Neural-network predictions for materials that may not exist (not calculations).

ML-r2SCAN run on tetragonal Y2Pd5Ge2 [P4/mmm] finished: shear modulus G = 48 GPa
ML-r2SCAN run on (010)-oriented monoclinic SnSiSe3 surface [P21/c] finished: E_surf = 0.1 J/m^2
ML-r²SCAN+rVV10 run on BaYCuS3 [Cmcm] finished: electron band mass = 0.6 m₀
ML-r²SCAN with HSE06 band edges run on Zr2Ni on F-terminated diamond(110) (remark: this method failed a lab check) finished: φ_Bn = 0.8 eV